Q: What does ML-DFT (r2SCAN) give for a crystalline Zr$_3$TiC$_4$ electrode on a-ZrO$_2$ (remark: a learned potential made the glass)?
A: The unrelaxed work of separation is 2.38 J/m².

Q: What does ML-DFT (r2SCAN) give for Mo alloyed with H (T = 900 K)?
A: The free energy of segregation to grain boundaries is -0.79 eV.

Task: estimate the ML-r²SCAN+rVV10 with HSE06 band edges result for F$_{\mathrm{S}}$ in triclinic Nb$_2$S$_9$ (space group P-1, triclinic) (remark: further charges may be stable).
Answer: transition level above valence band (0/-1) 0.60 eV

Task: estimate the ML-DFT (r2SCAN) result for rhombohedral Ca$_2$LaNi$_2$Pt$_7$ (space group R-3m, rhombohedral).
Answer: estimated band gap 0.00 eV